{"formula": "La4SrTa3O12", "sg": "P-1", "xc": "ML-r²SCAN+U", "Young's modulus [GPa]": 173}
{"formula": "Na6La12Bi3Pt28Au2", "sg": "Cmmm", "xc": "ML-r²SCAN", "Young's modulus [GPa]": 83}
{"formula": "Pd6VGe", "sg": "P4/mmm", "xc": "ML-r²SCAN", "Young's modulus [GPa]": 183}
{"formula": "ZnTl3S2", "sg": "C2/m", "xc": "ML-r²SCAN+rVV10", "Young's modulus [GPa]": 19.8}
{"formula": "WSi", "sg": "R3", "xc": "ML-r²SCAN", "Young's modulus [GPa]": 343}
{"formula": "FeAl3PrAcO9", "sg": "P-4n2", "xc": "ML-r²SCAN+rVV10", "Young's modulus [GPa]": 283}
{"formula": "In8GaLa2", "sg": "P4/mmm", "xc": "ML-r²SCAN", "Young's modulus [GPa]": 60}
{"formula": "In2Pd3Sc", "sg": "P4/mmm", "xc": "ML-r²SCAN", "Young's modulus [GPa]": 108}
{"formula": "Fe7InCr7Si", "sg": "Cmmm", "xc": "ML-r²SCAN", "Young's modulus [GPa]": 186}
{"formula": "PdNi3Ca2Ge4", "sg": "P-4m2", "xc": "ML-r²SCAN", "Young's modulus [GPa]": 111}
{"formula": "Ni2ZnAs8", "sg": "P21/c", "xc": "ML-r²SCAN", "Young's modulus [GPa]": 117}
{"formula": "ThAl6Bi3S6O8", "sg": "Pc", "xc": "ML-r²SCAN+D4", "Young's modulus [GPa]": 78}